compound, theory, remark, result
Hg0.3125Mg0.6875S/In0.625Al0.3125Ga0.0625As0.6875P0.3125 on GaAs(110), ML-HSE06 with spin–orbit coupling, this method failed a lab check, Ec(In0.625Al0.3125Ga0.0625As0.6875P0.3125) - Ec(Hg0.3125Mg0.6875S) 0.3 eV
InP0.875Sb0.125/Zn0.5625Cd0.3125Mg0.125Se on InP(001), ML-HSE06 with spin–orbit coupling, this method failed a lab check, Ec(Zn0.5625Cd0.3125Mg0.125Se) - Ec(InP0.875Sb0.125) 0.2 eV
"In0.3125Ga0.6875As/Zn0.625Cd0.375S, coherently strained to (001)-oriented GaAs", ML-HSE06 with spin–orbit coupling, this method failed a lab check, Ec(Zn0.625Cd0.375S) - Ec(In0.3125Ga0.6875As) 0.2 eV
"Al0.5Ga0.5As/AlP, coherently strained to (001)-oriented GaAs", ML-HSE06 with spin–orbit coupling, this method failed a lab check, Ec(AlP) - Ec(Al0.5Ga0.5As) -0.7 eV
In0.9375Ga0.0625As0.9375Sb0.0625/In0.625Al0.375As0.5625Sb0.4375 on GaSb(001), ML-HSE06 with spin–orbit coupling, this method failed a lab check, Ec(In0.625Al0.375As0.5625Sb0.4375) - Ec(In0.9375Ga0.0625As0.9375Sb0.0625) 0.7 eV
"In0.8125Ga0.1875As0.875P0.125/In0.6875Al0.3125As0.6875P0.3125, coherently strained to (001)-oriented GaAs", ML-HSE06 with spin–orbit coupling, this method failed a lab check, Ec(In0.6875Al0.3125As0.6875P0.3125) - Ec(In0.8125Ga0.1875As0.875P0.125) 0.5 eV
"GaP0.5Sb0.5/Al0.4375Ga0.5625As0.625Sb0.375, coherently strained to (001)-oriented GaAs", ML-HSE06 with spin–orbit coupling, this method failed a lab check, Ec(Al0.4375Ga0.5625As0.625Sb0.375) - Ec(GaP0.5Sb0.5) 0.0 eV
"Al0.0625Ga0.9375As0.3125P0.6875/GaAs0.125P0.875, coherently strained to (001)-oriented GaAs", ML-HSE06 with spin–orbit coupling, this method failed a lab check, Ec(GaAs0.125P0.875) - Ec(Al0.0625Ga0.9375As0.3125P0.6875) -0.1 eV
MgS0.5625Se0.4375/Ga0.375Al0.625As0.375P0.625 on GaAs(001), ML-HSE06 with spin–orbit coupling, this method failed a lab check, Ec(Ga0.375Al0.625As0.375P0.625) - Ec(MgS0.5625Se0.4375) -0.3 eV
"Al0.0625Ga0.9375As0.4375Sb0.5625/Al0.375Ga0.625As0.6875P0.3125, coherently strained to (001)-oriented In0.875Al0.125As", ML-HSE06 with spin–orbit coupling, this method failed a lab check, Ec(Al0.375Ga0.625As0.6875P0.3125) - Ec(Al0.0625Ga0.9375As0.4375Sb0.5625) 0.1 eV
"MgSe/Hg0.125Cd0.875S, coherently strained to (001)-oriented ZnTe", ML-HSE06 with spin–orbit coupling, this method failed a lab check, Ec(Hg0.125Cd0.875S) - Ec(MgSe) -1.3 eV
"CdSe/Hg0.5Mg0.5Se0.125Te0.875, coherently strained to (001)-oriented CdTe", ML-HSE06 with spin–orbit coupling, this method failed a lab check, Ec(Hg0.5Mg0.5Se0.125Te0.875) - Ec(CdSe) 0.4 eV
"In0.1875Al0.8125As/Ga0.6875Al0.3125Sb, coherently strained to (001)-oriented In0.875Al0.125As", ML-HSE06 with spin–orbit coupling, this method failed a lab check, Ec(Ga0.6875Al0.3125Sb) - Ec(In0.1875Al0.8125As) 0.4 eV
"ZnS0.4375Te0.5625/GaAs, coherently strained to (001)-oriented GaAs", ML-HSE06 with spin–orbit coupling, this method failed a lab check, Ec(GaAs) - Ec(ZnS0.4375Te0.5625) -0.5 eV
"InAs/In0.1875Al0.8125As0.4375P0.5625, coherently strained to (001)-oriented InAs0.0625P0.9375", ML-HSE06 with spin–orbit coupling, this method failed a lab check, Ec(In0.1875Al0.8125As0.4375P0.5625) - Ec(InAs) 0.7 eV
"In0.5625Al0.4375As0.6875Sb0.3125/In0.625Ga0.375As0.4375Sb0.5625, coherently strained to (110)-oriented GaSb", ML-HSE06 with spin–orbit coupling, this method failed a lab check, Ec(In0.625Ga0.375As0.4375Sb0.5625) - Ec(In0.5625Al0.4375As0.6875Sb0.3125) -0.2 eV
"Ge0.90625Sn0.09375/AlAs0.25P0.75, coherently strained to (110)-oriented Ge", ML-HSE06 with spin–orbit coupling, this method failed a lab check, Ec(AlAs0.25P0.75) - Ec(Ge0.90625Sn0.09375) -0.1 eV
"In0.625Ga0.375P/In0.875Al0.125Sb, coherently strained to (110)-oriented InP", ML-HSE06 with spin–orbit coupling, this method failed a lab check, Ec(In0.875Al0.125Sb) - Ec(In0.625Ga0.375P) 0.1 eV
In0.1875Ga0.8125As/Al0.5Ga0.5As0.75Sb0.25 on Al0.5625Ga0.4375P(110), ML-HSE06 with spin–orbit coupling, this method failed a lab check, Ec(Al0.5Ga0.5As0.75Sb0.25) - Ec(In0.1875Ga0.8125As) 0.0 eV
"CdSe/Hg0.3125Mg0.6875Se0.1875Te0.8125, coherently strained to (001)-oriented CdTe", ML-HSE06 with spin–orbit coupling, this method failed a lab check, Ec(Hg0.3125Mg0.6875Se0.1875Te0.8125) - Ec(CdSe) 0.6 eV
In0.25Al0.1875Ga0.5625As/In0.125Al0.875P on GaAs(001), ML-HSE06 with spin–orbit coupling, this method failed a lab check, Ec(In0.125Al0.875P) - Ec(In0.25Al0.1875Ga0.5625As) -0.2 eV
"MgSe/InP, coherently strained to (001)-oriented GaSb", ML-HSE06 with spin–orbit coupling, this method failed a lab check, Ec(InP) - Ec(MgSe) -0.9 eV
In0.1875Al0.8125As0.5625P0.4375/In0.3125Ga0.6875As on In0.125Al0.875Sb(001), ML-HSE06 with spin–orbit coupling, this method failed a lab check, Ec(In0.3125Ga0.6875As) - Ec(In0.1875Al0.8125As0.5625P0.4375) -0.6 eV
"AlP0.8125Sb0.1875/InP, coherently strained to (001)-oriented GaP", ML-HSE06 with spin–orbit coupling, this method failed a lab check, Ec(InP) - Ec(AlP0.8125Sb0.1875) 0.1 eV
"Al0.1875Ga0.8125As/ZnS0.5625Se0.4375, coherently strained to (001)-oriented InP", ML-HSE06 with spin–orbit coupling, this method failed a lab check, Ec(ZnS0.5625Se0.4375) - Ec(Al0.1875Ga0.8125As) 0.2 eV
"Al0.5625Ga0.4375As/Zn0.8125Cd0.1875Se, coherently strained to (110)-oriented Zn0.0625Cd0.9375S", ML-HSE06 with spin–orbit coupling, this method failed a lab check, Ec(Zn0.8125Cd0.1875Se) - Ec(Al0.5625Ga0.4375As) -0.4 eV
"InAs/GaP0.3125Sb0.6875, coherently strained to (001)-oriented In0.375Ga0.625As", ML-HSE06 with spin–orbit coupling, this method failed a lab check, Ec(GaP0.3125Sb0.6875) - Ec(InAs) 0.9 eV
"In0.125Al0.875P/Zn0.8125Mg0.1875S0.125Se0.875, coherently strained to (001)-oriented Al0.25Ga0.75P", ML-HSE06 with spin–orbit coupling, this method failed a lab check, Ec(Zn0.8125Mg0.1875S0.125Se0.875) - Ec(In0.125Al0.875P) 0.3 eV
"In0.875Al0.125As0.8125Sb0.1875/In0.5Al0.125Ga0.375Sb, coherently strained to (001)-oriented InAs", ML-HSE06 with spin–orbit coupling, this method failed a lab check, Ec(In0.5Al0.125Ga0.375Sb) - Ec(In0.875Al0.125As0.8125Sb0.1875) 0.7 eV
"InAs0.5P0.5/Al0.25Ga0.75As0.375Sb0.625, coherently strained to (110)-oriented InP", ML-HSE06 with spin–orbit coupling, this method failed a lab check, Ec(Al0.25Ga0.75As0.375Sb0.625) - Ec(InAs0.5P0.5) 0.7 eV
InN/In0.125Ga0.875N on AlN(0001), ML-HSE06 with spin–orbit coupling, this method failed a lab check, Ec(In0.125Ga0.875N) - Ec(InN) 1.0 eV
"In0.75Ga0.25As/In0.25Al0.75As0.75Sb0.25, coherently strained to (001)-oriented AlP0.1875Sb0.8125", ML-HSE06 with spin–orbit coupling, this method failed a lab check, Ec(In0.25Al0.75As0.75Sb0.25) - Ec(In0.75Ga0.25As) 1.0 eV